Neural-network predictions:

[ML-r²SCAN+rVV10] amorphous Li50Zr33Ti17 oxide (remark: a learned potential made the glass): formation energy per atom = -3.12 eV per atom
[ML-r²SCAN+rVV10] C₀.₆₄H₀.₃₆ glass (density 2.340 g/cm³) (remark: a learned potential made the glass): formation energy per atom = 0.28 eV per atom
[ML-r²SCAN+rVV10] Si₀.₈₄Ge₀.₁₆O₀.₈N₀.₈ glass (remark: a learned potential made the glass): formation energy per atom = -1.75 eV per atom
[ML-r²SCAN+rVV10] amorphous Ge26As17S33Se24 (remark: a learned potential made the glass): formation energy per atom = -0.17 eV per atom
[ML-r²SCAN+rVV10] amorphous As45Ga30Zn25 oxide (remark: a learned potential made the glass): formation energy per atom = -1.75 eV per atom
[ML-r²SCAN+rVV10] Te₄₀S₃₇Ge₂₃ glass (remark: a learned potential made the glass): formation energy per atom = -0.10 eV per atom
[ML-r²SCAN+rVV10] TiO₂-ZrO₂ glass (31 mol% ZrO₂, balance TiO₂) (remark: a learned potential made the glass): formation energy per atom = -3.42 eV per atom
[ML-r²SCAN+rVV10] amorphous La72Zr28 oxide (remark: a learned potential made the glass): formation energy per atom = -3.71 eV per atom
[ML-r²SCAN+rVV10] Ge₄₇Se₃₃Ga₂₀ glass (remark: a learned potential made the glass): formation energy per atom = -0.16 eV per atom
[ML-r²SCAN+rVV10] P₀.₇₁Ti₀.₁₅Si₀.₁₄O₀.₉₄N₀.₉₄ glass (remark: a learned potential made the glass): formation energy per atom = -1.74 eV per atom
[ML-r²SCAN+rVV10] ZnO-HfO₂-In₂O₃ glass (molar ratio 49.7:37.3:13) (remark: a learned potential made the glass): formation energy per atom = -2.45 eV per atom
[ML-r²SCAN+rVV10] ZrO₂-GeO₂ glass (43 mol% GeO₂, balance ZrO₂) (remark: a learned potential made the glass): formation energy per atom = -2.82 eV per atom
[ML-r2SCAN] amorphous Co76Zr17W7 (remark: a learned potential made the glass): formation energy per atom = 0.04 eV per atom
[ML-r²SCAN+rVV10] Te₃₂Ge₂₈S₂₃Si₁₇ glass (remark: a learned potential made the glass): formation energy per atom = -0.14 eV per atom
[ML-r²SCAN+rVV10] Si₀.₇₇Ca₀.₂₃O₀.₉₆N₀.₅₄ glass (remark: a learned potential made the glass): formation energy per atom = -2.35 eV per atom
[ML-r²SCAN+rVV10] amorphous B62La21Zr17 oxide (remark: a learned potential made the glass): formation energy per atom = -3.07 eV per atom
[ML-r²SCAN+rVV10] amorphous Ge46Te31Ti20Al3 oxide (remark: a learned potential made the glass): formation energy per atom = -1.86 eV per atom
[ML-r²SCAN+rVV10] Ge₀.₅₁Hf₀.₄₉O₀.₉₆N₀.₆₉ glass (remark: a learned potential made the glass): formation energy per atom = -1.97 eV per atom
[ML-r²SCAN+rVV10] Hf₀.₃₈Al₀.₃₈Ti₀.₂₄O₀.₇₂N₀.₇₂ glass (remark: a learned potential made the glass): formation energy per atom = -2.46 eV per atom
[ML-r²SCAN+rVV10] amorphous Hf43H36N21 at 2.078 g/cm³ (remark: a learned potential made the glass): formation energy per atom = -1.13 eV per atom
[ML-r²SCAN+rVV10] ZrO₂-HfO₂-Al₂O₃ glass (molar ratio 62.6:25.7:11.7) (remark: a learned potential made the glass): formation energy per atom = -3.60 eV per atom
[ML-r2SCAN] Fe₈₈Ge₇Hf₅ glass (remark: a learned potential made the glass): formation energy per atom = 0.06 eV per atom
[ML-r²SCAN+rVV10] In₂O₃-Al₂O₃-MgO glass (molar ratio 44.3:19.7:36.1) (remark: a learned potential made the glass): formation energy per atom = -2.33 eV per atom
[ML-r²SCAN+rVV10] amorphous Si39N43Cr18 at 2.741 g/cm³ (remark: a learned potential made the glass): formation energy per atom = -0.79 eV per atom